Estimates, from a fitted model

For each compound: ML-estimated band gap [eV]; ML-estimated Debye temperature [kelvin]
GdIO | 4.51 199
Rb2PtBr6 | 1.81 124
Ba0.5Sr0.5SiS3 | 3.87 269
Pb0.25Sr0.75O | 3.07 328
Ca0.9Ga0.1B6 | 1.28 853
BaBe2SbAs3 | 0.65 289
LiBr0.01Cl0.99O4 | 8.02 338
Mn2Se3O8 | 3.87 294
Al0.85Ga0.15As0.26Sb0.74 | 1.45 305
Li2Nb5GaO15 | 3.66 490
Ga2BiS4 | 1.88 228
Cu0.1C0.9O1.2 | 2.70 297
YbYSe3 | 1.50 221
Ga2HgSe0.4S3.6 | 2.63 242
Al0.93B0.07N | 5.90 949
Fe0.26Mg0.74Sb2O4 | 2.25 303
Ti0.23Ge0.77O2 | 3.64 697
Cu2GeSe2.28Te0.72 | 0.79 240
Ba2Ca2Sb2O | 1.04 232
SrPd(IO3)4 | 1.91 229
MnMo3Co0.75Ni0.25O8 | 1.30 446
CsDyHgSe3 | 2.46 151
Li0.6Na0.4FeO2 | 2.06 560
SrAg2SnSe4 | 1.23 164